1. amorphous Ge₁₉Se₆₆S₁₅: ML-r2SCAN+D3 (remark: a learned potential made the glass) formation energy -0.1 eV/atom